Surrogate-model predictions

## diamond (C), nearest-neighbor pair of a Li atom at an interstitial site and S in place of one C atom
ML-HSE06 results
complex binding energy, S_C(+2) + Li_i(+1) → S_C–Li_i(+3): -2.17 eV

## wurtzite ZnO, Ge in place of one Zn atom next to substitutional P on the Zn sublattice
ML-predicted HSE06 results
binding energy with the Fermi level at the valence band's top: -2.15 eV

## InGaZnO4 (P2/m), Ca on the Ga sublattice adjacent to an extra N atom between lattice sites, an ordered alloy
ML-HSE06 results
energy gain upon Ca_Ga(-1) + N_i(-1) → Ca_Ga–N_i(-2): -0.2 eV

## zinc-blende InP, Ge_In-Se_P pair
ML-predicted HSE06 results
reaction energy gain for Ge_In(+1) + Se_P(+1) + 2 e⁻ → Ge_In–Se_P(0): -0.37 eV

## tetragonal SrTiO3, Cu on Sr's site next to interstitial N
ML-predicted HSE06 results
binding energy (positive if they attract) (Cu_Sr(+1) + N_i(+3) → Cu_Sr–N_i(+4)): 1.39 eV

## alpha-quartz SiO2 (P3221), interstitial O with P substituting for O as its nearest neighbour
surrogate HSE06 results
energy lowering upon pairing, P_O(+2) + O_i(+1) → P_O–O_i(+3): 5.05 eV

## zircon-type HfSiO4, Ti substituting for Hf in the first coordination shell of one Br atom in place of a host O atom
ML-estimated HSE06 results
energy gain upon Br_O(+2) + Ti_Hf(0) → Br_O–Ti_Hf(+2): 0.54 eV

## HfZrO4 (Pc), nearest-neighbour pair of a vacant Zr site and the N-on-O substitution, an ordered alloy
ML-estimated HSE06 results
pair binding energy (N_O(-1) + v_Zr(-4) → N_O–v_Zr(-5)): -0.67 eV